Estimated by a model fitted to DFT

4H-SiC, As on the Si site paired with an extra, interstitial Fe atom / estimated HSE06 / binding energy (positive if they attract) (As_Si(+1) + Fe_i(0) → As_Si–Fe_i(+1)) 0.05 eV